Rough figures, taken from calculations and perturbed at random.

The approximate HSE06 metastable (0/-1) charge transition level below the CBM for La_Ca–O_F in fluorite CaF₂ is about 0.24 eV.
The table lists the approximate r2SCAN+rVV10 with HSE06 band edges Ec − EF at the interface for Pm-3m RuAl(100) on Pn-3m SiC2N4(100) (remark: this method failed a lab check: a barrier's change between two metals on one substrate) as about 2.63 eV.
The approximate r2SCAN (VASP, relaxed, spin orbit: False) number for the change in electron Schottky barrier height of sample 3 of the contact of amorphous Pt₀.₅₀Si₀.₅₀ on silicon with Si replaced by In at plane 4, site 1 (4 Si neighbours) is 0.09 eV.
Approximate r2SCAN | P migration by the interstitial mechanism in InGaZnO4 (P2/m, ordered crystalline, charge +5) (remark: In r2SCAN a form with the displaced host atom further from the guest, or the host further rearranged, lies up to 0.3 eV below the lowest compact form) | upper-bound migration barrier for 3D percolation | about 4.89 eV
Property: pairing energy for neutral defects (positive if bound); system: F_S–Se_S in 2H-MoS₂ (#194) (remark: F_S–Se_S(0) has its parts in two layers); approximate HSE06 value: about 0.29 eV.
Within the approximate r2SCAN approximation, the upper-bound migration barrier for 3D percolation for Al hopping between interstitial positions in ordered ferroelectric HfZrO₄ (q=+3) takes the value about 3.96 eV.
System: N hopping between interstitial positions in Pt; functional: approximate r2SCAN; migration barrier in all three dimensions: 2.4 eV.
The approximate r2SCAN with HSE06 band edges result for the Ec − EF at the interface of AlN(000-1) contacted by PtSb (remark: this method failed its lab check) is 3.53 eV.
Approximate HSE06 predicts the pairing energy for (Bi_Si-Oᵢ)⁺¹ from Bi_Si⁺¹ + Oᵢ⁰ (positive if bound) for Bi_Si–Oᵢ in Si to be 0.28 eV.
According to approximate HSE06, the (-1/-2) charge transition level above the VBM for Fe_Al in α-Al₂O₃ equals about 7.0 eV.
Within the approximate r2SCAN approximation, the migration barrier in the (0 0 1) plane for In hopping between interstitial positions in hexagonal La₂O₃ (q=+3) (remark: The lowest form's or the saddle's largest moves, in the smaller cell and then in HSE06, add up to over 0.8 Å, so HSE06's value is less sure) takes the value about 1.03 eV.
Going by approximate HSE06, the solute energy difference (germanium interior minus silicon interior) for phosphorus occupying Ge or Si lattice sites at the interface of germanium on (001)-oriented silicon (incorporated dose: 1.69x10^14 at/cm2) should be 0.4 eV.
For a system consisting of the interface between crystalline Ti₃NbN₄ and amorphous Al₂O₃, with 4.5 interfacial O atoms per nm² (remark: a learned potential made the glass; doubtful), the approximate r2SCAN with HSE06 band edges EF − Ev at the interface is about 2.7 eV.
For Sc_Hf–Y_Hf in HfO₂ (#29), we find the approximate HSE06 metastable (-1/-2) charge transition level above the VBM to be about 1.37 eV.
The approximate HSE06+SOC number for the conduction band step from GaAs₀.₀₆₂₅Sb₀.₉₃₇₅ to AlAs₀.₀₆₂₅Sb₀.₉₃₇₅ of GaAs0.0625Sb0.9375/AlAs0.0625Sb0.9375 on InAs(001) is 0.49 eV.
We consider S_O–Hᵢ in ZnO, for which the approximate HSE06 pairing energy for neutral defects (positive if bound) is 0.60 eV.
What does approximate HSE06 give for the migration barrier in all three dimensions of migration of the Hf_B–V_B pair in zincblende BN (q=-2)? 5.20 eV.
